Surrogate-model predictions

ML-estimated r2SCAN+rVV10 run on orthorhombic strontium hafnate (101)/cubic platinum diphosphide (100) finished: ideal work of separation (W_sep) = 1.4 J m-2
ML-estimated r2SCAN+rVV10 run on MAX-phase V2GaC(10-10)/marcasite-type copper diselenide (010) finished: ideal work of separation (W_sep) = 1.4 J m-2
ML-estimated r2SCAN+rVV10 run on rhombohedral RbSmO2(0001)/rhombohedral indium monoselenide (0001) finished: ideal work of separation (W_sep) = 0.3 J m-2
ML-estimated r2SCAN+rVV10 run on grossite calcium dialuminate (100)/monoclinic SrGa4O7(100) finished: ideal work of separation (W_sep) = 2.3 J m-2
ML-estimated r2SCAN+rVV10 run on CsCl-type NdCd(110)/tetragonal copper gallium sulfide (110) (remark: this method failed a lab check: work of separation) finished: ideal work of separation (W_sep) = 1.9 J m-2
ML-estimated r2SCAN+rVV10 run on tetragonal pentamolybdenum trisilicide (101)/tetragonal SrCu2O2(100) (remark: this method failed a lab check: work of separation) finished: ideal work of separation (W_sep) = 2.1 J m-2
ML-estimated r2SCAN+rVV10 run on D0a TaNi3(100)/trigonal titanium disulfide (0001) (remark: this method failed a lab check: work of separation) finished: ideal work of separation (W_sep) = 2.1 J m-2
ML-estimated r2SCAN+rVV10 run on rhombohedral magnesium cyanamide (01-12)/α-CdP2(010) finished: ideal work of separation (W_sep) = 0.4 J m-2
ML-estimated r2SCAN+rVV10 run on hexagonal vanadium diboride (10-12)/cubic calcium(110) finished: ideal work of separation (W_sep) = 2.6 J m-2
ML-estimated r2SCAN+rVV10 run on hexagonal Ti2AlC(0001)/rhombohedral B13C2(01-15) finished: ideal work of separation (W_sep) = 4.9 J m-2
ML-estimated r2SCAN+rVV10 run on cubic Pd13Te3(111)/fcc silver(100) finished: ideal work of separation (W_sep) = 2.4 J m-2
ML-estimated r2SCAN+rVV10 run on P63/mmc TiSe(10-10) on I4/mcm CuAl2(110) finished: ideal work of separation (W_sep) = 1.1 J m-2
ML-estimated r2SCAN+rVV10 run on titanium disilicide (010) (Cmcm)/cubic SrTl(110) finished: ideal work of separation (W_sep) = 1.8 J m-2
ML-estimated r2SCAN+rVV10 run on calcium(001)/Mo-terminated strontium molybdate(IV) (001) (cubic perovskite type) (remark: this method has passed no lab check, and failed one on pairs that react) finished: separation work = 1.8 J m-2
ML-estimated r2SCAN+rVV10 run on Fd-3m YNi2(110) on P2/c MgWO4(110) (remark: this method failed a lab check: work of separation) finished: ideal work of separation (W_sep) = 2.5 J m-2
ML-estimated r2SCAN+rVV10 run on rock-salt erbium arsenide (100)/tetragonal copper cadmium tin sulfide (001) (remark: this method failed a lab check: work of separation) finished: ideal work of separation (W_sep) = 1 J m-2
ML-estimated r2SCAN+rVV10 run on I4/mcm Hf2Ge(211) on Im-3m Nb(100) finished: ideal work of separation (W_sep) = 3.7 J m-2
ML-estimated r2SCAN+rVV10 run on F-43m LiZnN(110) on Pnma SrIn2O4(101) finished: ideal work of separation (W_sep) = 1.5 J m-2
ML-estimated r2SCAN+rVV10 run on P41212 TeO2(110) on Cmcm AgCuS(001) finished: ideal work of separation (W_sep) = 0.8 J m-2
ML-estimated r2SCAN+rVV10 run on fergusonite gadolinium niobate (010)/tetragonal magnesium hydride (100) finished: ideal work of separation (W_sep) = 0.9 J m-2
ML-estimated r2SCAN+rVV10 run on hexagonal lanthanum(0001)/rhombohedral boron subphosphide (10-11) (remark: this method failed a lab check: work of separation) finished: ideal work of separation (W_sep) = 3.6 J m-2
ML-estimated r2SCAN+rVV10 run on ruthenium aluminide (110)/molybdenum dioxide (−101) (tugarinovite type) (remark: this method has passed no lab check, and failed one on pairs that react) finished: separation work = 1.9 J m-2
ML-estimated r2SCAN+rVV10 run on hexagonal hafnium diboride (11-20)/tetragonal molybdenum disilicide (101) finished: ideal work of separation (W_sep) = 3.7 J m-2
ML-estimated r2SCAN+rVV10 run on L12 trinickel silicide (110)/α-Ti2Se(110) finished: ideal work of separation (W_sep) = 4.5 J m-2
ML-estimated r2SCAN+rVV10 run on cobalt aluminide (110)/yttrium tantalate (010) (M′-fergusonite type) (remark: this method failed a lab check: a work of adhesion's change between two substrates) finished: separation work = 0.8 J m-2
ML-estimated r2SCAN+rVV10 run on monoclinic SrBi2O4(100)/tetragonal Cu2CdSiTe4(103) finished: ideal work of separation (W_sep) = 0.4 J m-2
ML-estimated r2SCAN+rVV10 run on monoclinic CuAl(001)/cubic yttrium hexaboride (110) finished: ideal work of separation (W_sep) = 2.8 J m-2
ML-estimated r2SCAN+rVV10 run on Pm-3m LaPb3(111) on P-3m1 Nd2O2S(0001) (remark: this method failed a lab check: work of separation) finished: ideal work of separation (W_sep) = 0.8 J m-2
ML-estimated r2SCAN+rVV10 run on hexagonal aluminum diboride (0001)/tetragonal InGaSb2(001) [zincblende (100)] (remark: this method failed a lab check: work of separation) finished: ideal work of separation (W_sep) = 1 J m-2
ML-estimated r2SCAN+rVV10 run on cubic LuMg(100)/tetragonal CuBSe2(101) (remark: this method failed a lab check: work of separation) finished: ideal work of separation (W_sep) = 2.7 J m-2
ML-estimated r2SCAN+rVV10 run on NaCl-type ThGe(100)/cubic lead selenide (100) (remark: this method failed a lab check: work of separation) finished: ideal work of separation (W_sep) = 1.6 J m-2
ML-estimated r2SCAN+rVV10 run on palladium(111)/nickel monosilicide (210) (MnP type) (remark: this method has passed no lab check, and failed one on pairs that react) finished: separation work = 3.9 J m-2